Machine-learning estimates, not calculations

* alpha-quartz SiO2 in P3_221, Nb-P pair (Nb_{Si}–P_{Si}): ML-predicted DFT-HSE06 (remark: shallow levels aren't counted) E(+/0) - E_VBM 4.67 eV
* cubic C in Fd-3m, complex of a substitutional vanadium dopant and the Cu interstitial: ML-predicted DFT-HSE06 (remark: shallow levels aren't counted) E(+/0) - E_VBM 2.33 eV
* monoclinic InGaZnO4 in P2/m, Mg-O pair (Mg_{Zn}–O_{i}), chemically ordered alloy: ML-estimated DFT-HSE06 (remark: shallow levels aren't counted) E(0/2-) - E_VBM 2.69 eV
* 4H-SiC in P6_3mc, P-Ti pair (P_{Si}–Ti_{C}): ML-DFT-HSE06 (remark: shallow levels aren't counted) E(+/0) - E_VBM 2.46 eV
* hexagonal GaN, C-F pair (C_{Ga}–F_{N}): estimated DFT-HSE06 (remark: shallow levels aren't counted) E(+/0) - E_VBM 3.17 eV
* h-BN in P63/mmc, La on B's site next to Ta on B's site: ML-predicted DFT-HSE06 (remark: shallow levels aren't counted) E(3+/2+) - E_VBM 0.02 eV
* beta-Ga2O3, B-C pair (B_{Ga}–C_{O}): ML-DFT-HSE06 (remark: shallow levels aren't counted) E(2+/0) - E_VBM 2.78 eV
* monoclinic HfO2, C-H pair (C_{Hf}–H_{i}): ML-DFT-HSE06 (remark: shallow levels aren't counted) E(2+/+) - E_VBM 0.41 eV
* alpha-SnO in P4/nmm, W-Co pair (W_{Sn}–Co_{i}): surrogate DFT-HSE06 (remark: shallow levels aren't counted) E(3+/2+) - E_VBM 0 eV
* sinoite (Si2N2O), P-Mn pair (P_{N}–Mn_{i}): ML-predicted DFT-HSE06 (remark: shallow levels aren't counted) E(3+/2+) - E_VBM 0.35 eV
* wurtzite AlN, Be-C pair (Be_{Al}–C_{i}): ML-estimated DFT-HSE06 (remark: shallow levels aren't counted) E(2-/3-) - E_VBM 4.68 eV
* monoclinic ZrO2 in P21/c, N on O's site next to interstitial O: ML-DFT-HSE06 (remark: shallow levels aren't counted) E(-/3-) - E_VBM 2.89 eV